Compound	Symmetry	Case	Method	Remark	Result
Zn2GaVN4	#31	-	ML-DFT (r2SCAN)	-	static dielectric constant 14.3
GeInSe3	R-3	(0001) surface	ML-r2SCAN+rVV10	-	ionization potential 6.14 eV
MgMn4Pd5	#4	-	ML-DFT (r2SCAN)	-	plasma frequency 2.61 eV
Bi(0001)/single-layer PdS2 contact	-	-	ML-r2SCAN+rVV10 with HSE06 band edges	this method failed a lab check	electron barrier 0.43 eV
Ag6Mg7	#166	(10-11)-oriented surface	ML-DFT (r2SCAN)	-	work function 3.84 eV
CuTl2ScSe4	#5	(112)-oriented surface	ML-r2SCAN+rVV10	-	ionization potential 5.07 eV
InxGa1−xAs (x = 0.6875)/InxAl1−xP (x = 0.8125) interface on GaSb(001)	-	-	ML-HSE06+SOC	this method failed a lab check	hole barrier from the first layer into the second 0.35 eV
GaNbO4	#12	W-on-Nb substitution (WNb)	ML-r2SCAN with HSE06 band edges	further charges may be stable	transition level above valence band (+1/0) 4.07 eV
Zr2AgIn5	Pbam	(011) surface	ML-r2SCAN+rVV10	-	work function 4.18 eV
Fd-3m Si(111) grown on Fd-3m MgSc2S4(110)	-	-	ML-r2SCAN+rVV10 with HSE06 band edges	-	valence offset (film less substrate) 1.75 eV
SmMoO4Cl	#12	(110)-oriented surface	ML-RPBE	-	adsorption energy of H by RPBE 0.41 eV
SrSn7C14S14N20	#13	(010)-oriented surface	ML-r2SCAN+rVV10	-	ionization potential 6.42 eV
CdZrO3	#62	(011)-oriented surface	ML-r2SCAN+rVV10	-	ionization potential 6.35 eV
LaScHgRh	#139	-	ML-DFT (r2SCAN)	-	formation energy -0.66 eV/atom
AgTaO3/BaxPb1−xSnO3 (x = 0.5) interface on PrScO3(001)	-	-	an ML model of a dielectric-dependent hybrid+SOC	this method failed a lab check	hole barrier from the first layer into the second 0.51 eV
amorphous Ti71Ta22Ba7 oxide	-	-	ML-r2SCAN+rVV10	a learned potential made the glass	density 5.13 g/cm³